Surrogate-model predictions

At the ML-predicted DFT-r2SCAN level, the O–vacancy pair moving on the C sublattice in SiC (space group P63mc, hexagonal) (4H, +1 charge state) shows a migration barrier of 3.77 eV.

At the ML-estimated DFT-HSE06 level, interstitial Br (Br_i) diffusion in La2O3 (space group P-3m1, trigonal) (hexagonal, +3 charge state) shows a migration barrier of 1.56 eV.

According to ML-predicted DFT-r2SCAN, interstitial S (S_i) diffusion in GaP (space group F-43m, cubic) (zinc-blende, -2 charge state) has a migration barrier of 1.09 eV.

At the ML-estimated DFT-r2SCAN level, interstitial S (S_i) diffusion in Y2O3 (space group Ia-3, cubic) (bixbyite, +2 charge state) shows a migration barrier of 1.56 eV.

At the ML-DFT-r2SCAN level, interstitial Fe (Fe_i) diffusion in TiO2 (space group I41/amd, tetragonal) (anatase, +2 charge state) shows a migration barrier of 0.88 eV.

According to ML-predicted DFT-r2SCAN, the Cd–vacancy pair moving on the Al sublattice in AlAs (space group F-43m, cubic) (zinc-blende, -4 charge state) has a migration barrier of 1.9 eV.

According to ML-estimated DFT-r2SCAN, interstitial La (La_i) diffusion in YOF (space group R-3m, rhombohedral) (rhombohedral, +3 charge state) has a migration barrier of 2.18 eV.

According to ML-estimated DFT-r2SCAN, P migration by the interstitial mechanism in BeO (space group P63mc) (wurtzite, charge -1) has a migration barrier of 1.51 eV.

According to surrogate DFT-r2SCAN, Se migration by the interstitial mechanism in Y3Al5O12 (space group Ia-3d) (garnet, charge 0) has a migration barrier of 0.76 eV.

At the ML-predicted DFT-HSE06 level, interstitial Ta (Ta_i) diffusion in Cu2O (space group Pn-3m, cubic) (cuprite, +4 charge state) shows a migration barrier of 0.96 eV.

According to ML-DFT-r2SCAN, Sb migration by the interstitial mechanism in LaAlO3 (space group R-3c) (rhombohedral, charge +5) has a migration barrier of 2.98 eV.

According to ML-estimated DFT-HSE06, interstitial Y (Y_i) diffusion in GaAs (space group F-43m, cubic) (zinc-blende, +1 charge state) has a migration barrier of 1.49 eV.